Surrogate-model predictions for known or invented materials (not calculations):

Q: What does ML-r2SCAN+rVV10, with HSE06's ε∞ give for orthorhombic ClHMnO [#62]?
A: The static relative permittivity is 7.5.

Task: estimate the ML-r²SCAN result for β-sodium metaaluminate.
Answer: static relative permittivity 5.65

Task: estimate the ML-r2SCAN+U and HSE06 result for Mg4MnO5 [P2/c].
Answer: static relative permittivity 11.6

Q: What does ML-r2SCAN and r2SCAN+rVV10 give for orthorhombic Ca3SrTe4 [#65]?
A: The static relative permittivity is 11.1.

Task: estimate the ML-r2SCAN+U and HSE06 result for orthorhombic As3Cu9O4Se8 [#19].
Answer: static relative permittivity 10.8

Task: estimate the ML-r2SCAN and r2SCAN+rVV10 result for GaHS [P4/nmm].
Answer: static relative permittivity 7.8

Task: estimate the ML-HSE06 result for monoclinic Mo2O7Sr [#4].
Answer: static relative permittivity 6.9

Task: estimate the ML-r2SCAN and r2SCAN+rVV10 result for Cs2MgF4 [Pnma].
Answer: static relative permittivity 6.9

Q: What does ML-r2SCANh give for monoclinic Ba2H3I [#9]?
A: The static relative permittivity is 9.9.

Q: What does ML-r²SCAN give for triclinic AlBi3O14Sr2Te2 [#1]?
A: The static relative permittivity is 25.3.

Q: What does ML-r2SCAN+U give for tetragonal vanadium(V) oxide arsenate (VAsO5) [#135]?
A: The static relative permittivity is 11.2.

Task: estimate the ML-r2SCAN and r2SCAN+rVV10 result for orthorhombic Se4SiSr2 [#40].
Answer: static relative permittivity 10.9

Q: What does ML-r²SCAN give for tetragonal Na2O4SnZn [#86]?
A: The static relative permittivity is 8.0.

Q: What does ML-r2SCAN+U and HSE06 give for triclinic K4NiO6Te [#2]?
A: The static relative permittivity is 9.1.

Task: estimate the ML-r2SCAN and HSE06 result for scheelite lanthanum orthoniobate.
Answer: static relative permittivity 18.1

Task: estimate the ML-r2SCANh result for monoclinic Ce2Na3S6Y [#12].
Answer: static relative permittivity 12.4

Q: What does ML-r²SCAN give for rhombohedral K2Pt [#148]?
A: The static relative permittivity is 9.9.

Task: estimate the ML-r²SCAN result for triclinic InNi2O11PaV2 [#1].
Answer: static relative permittivity 13.7

Q: What does ML-r2SCAN and r2SCAN+rVV10 give for Ba[B(OH)4]2 [P-1]?
A: The static relative permittivity is 6.6.

Task: estimate the ML-r2SCAN and r2SCAN+rVV10 result for orthorhombic AsCa4NSe [#63].
Answer: static relative permittivity 23.8

Task: estimate the ML-r2SCAN+U and HSE06 result for monoclinic O6Ta2V [#12].
Answer: static relative permittivity 13.7

Q: What does ML-r2SCAN+U give for orthorhombic Li2O2Sr [#71]?
A: The static relative permittivity is 11.7.

Q: What does ML-r2SCAN+U and HSE06 give for CaLaMnTiO6 [P2/m]?
A: The static relative permittivity is 40.5.

Q: What does ML-r²SCAN give for orthorhombic InLaMgS4 [#74]?
A: The static relative permittivity is 14.8.

Task: estimate the ML-r²SCAN result for hexagonal tungsten dinitride (WN2) [#181].
Answer: static relative permittivity 21.1

Task: estimate the ML-r2SCANh result for CsSmP2S6 [P21].
Answer: static relative permittivity 7.8

Q: What does ML-r2SCAN and r2SCAN+rVV10 give for monoclinic Ba5SnTe6 [#12]?
A: The static relative permittivity is 25.1.

Q: What does ML-r2SCAN+rVV10 give for tetragonal OS4Sr5 [#119]?
A: The static relative permittivity is 12.8.

Q: What does ML-r²SCAN give for orthorhombic Ca2O5Ru [#19]?
A: The static relative permittivity is 17.5.

Task: estimate the ML-r²SCAN result for hexagonal Ba2O9Sb2Sr2 [#194].
Answer: static relative permittivity 20.0

Task: estimate the ML-r²SCAN result for RbHg2InS4 [I-42m].
Answer: static relative permittivity 14.7

Task: estimate the ML-r²SCAN result for rhombohedral Mg2O14PbTi2W2 [#148].
Answer: static relative permittivity 35.2